Surrogate-model predictions

{"compound": "diamond-cubic Si", "system": "migration of the Sb_Si–V_Si pair, neutral", "method": "surrogate r2SCAN", "migration barrier [eV]": 1.32}